Approximate values from a learned model

Fe$_2$Ca$_2$O$_5$ in Pbcm by ML-r2SCAN+U and HSE06 → static permittivity 18.4